# Machine-learning estimates for known or invented materials (not calculations)

BaPd2Al (P63/mmc, #194)
functional: ML-DFT (r2SCAN)
phonon-limited resistivity at 300 K: 16 μΩ cm

Si8Ni3As4P3 (P21/c, #14)
functional: ML-PBEsol + spin-orbit coupling
phonon-limited resistivity at 300 K: 50 μΩ cm

palladium monogermanide (Pnma, #62)
functional: ML-DFT (r2SCAN)
phonon-limited resistivity at 300 K: 16 μΩ cm

ScSiSb (P4/nmm, #129)
functional: ML-PBEsol + spin-orbit coupling
phonon-limited resistivity at 300 K: 20 μΩ cm

ScRu4Ge3 (I4/mmm, #139)
functional: ML-DFT (r2SCAN)
phonon-limited resistivity at 300 K: 7 μΩ cm

Sc3Mg3In2 (P-6m2, #187)
functional: ML-DFT (PBEsol)
phonon-limited resistivity at 300 K: 38 μΩ cm

ThMn3Al6Ni (C2/m, #12)
functional: ML-DFT (r2SCAN)
phonon-limited resistivity at 300 K: 60 μΩ cm

Sc2AlB2 (Cmmm, #65)
functional: ML-DFT (r2SCAN)
phonon-limited resistivity at 300 K: 17 μΩ cm

Li14Ca3Al2Si7Pd7 (P42/mmc)
functional: ML-DFT (r2SCAN)
phonon-limited resistivity at 300 K: 20 μΩ cm

Ti21Al8Co3 (Immm, #71)
functional: ML-PBEsol + spin-orbit coupling
phonon-limited resistivity at 300 K: 215 μΩ cm

DyGaGe (P4/nbm, #125)
functional: ML-DFT (r2SCAN)
phonon-limited resistivity at 300 K: 34 μΩ cm

Mg2Cu3Sb6Pd18 (I4/mmm, #139)
functional: ML-PBEsol + spin-orbit coupling
phonon-limited resistivity at 300 K: 20 μΩ cm

HoLaB4 (C2, #5)
functional: ML-DFT (PBEsol)
phonon-limited resistivity at 300 K: 31 μΩ cm

U2Ir3Al (Fm-3m, #225)
functional: ML-DFT (r2SCAN)
phonon-limited resistivity at 300 K: 100 μΩ cm

F3Al5 (P63/mmc, #194)
functional: ML-DFT (r2SCAN)
phonon-limited resistivity at 300 K: 25 μΩ cm

LaF2Ga3 (P6/mmm, #191)
functional: ML-DFT (r2SCAN)
phonon-limited resistivity at 300 K: 47 μΩ cm

Rh5B2N6 (P4/ncc, #130)
functional: ML-DFT (r2SCAN)
phonon-limited resistivity at 300 K: 28 μΩ cm

LiB20N20 (P2/m, #10)
functional: ML-DFT (r2SCAN)
phonon-limited resistivity at 300 K: 19 μΩ cm

Zr5CuAlTe2 (Cmc21, #36)
functional: ML-DFT (r2SCAN)
phonon-limited resistivity at 300 K: 74 μΩ cm

Ba6Sr2Cu21Si12Au7 (R3, #146)
functional: ML-DFT (r2SCAN)
phonon-limited resistivity at 300 K: 56 μΩ cm

Hf2RhPd5 (Pbam, #55)
functional: ML-DFT (r2SCAN)
phonon-limited resistivity at 300 K: 14 μΩ cm

Tl2BiSbPb2 (Imm2, #44)
functional: ML-DFT (r2SCAN)
phonon-limited resistivity at 300 K: 87 μΩ cm

Sc3Sr7N2 (R-3m)
functional: ML-DFT (r2SCAN)
phonon-limited resistivity at 300 K: 37 μΩ cm

Hf16Sb11 (P4/nmm, #129)
functional: ML-PBEsol + spin-orbit coupling
phonon-limited resistivity at 300 K: 74 μΩ cm

TaMnFeCo (F-43m, #216)
functional: ML-DFT (PBEsol)
phonon-limited resistivity at 300 K: 21 μΩ cm

Ni2TiGa (Fm-3m, #225)
functional: ML-DFT (PBEsol)
phonon-limited resistivity at 300 K: 68 μΩ cm

Dy2GeS (C2/c, #15)
functional: ML-DFT (r2SCAN)
phonon-limited resistivity at 300 K: 36 μΩ cm

Pd2Co3 (C2/m, #12)
functional: ML-DFT (r2SCAN)
phonon-limited resistivity at 300 K: 3.7 μΩ cm

Pr2Ti3ZnHC4 (P63/mmc, #194)
functional: ML-DFT (r2SCAN)
phonon-limited resistivity at 300 K: 64 μΩ cm

LaPt2Si2 (P21/c)
functional: ML-DFT (r2SCAN)
phonon-limited resistivity at 300 K: 43 μΩ cm

La2Cu9Au (P-6m2)
functional: ML-DFT (r2SCAN)
phonon-limited resistivity at 300 K: 30 μΩ cm

GdNi4P2 (P42/mnm, #136)
functional: ML-DFT (r2SCAN)
phonon-limited resistivity at 300 K: 46 μΩ cm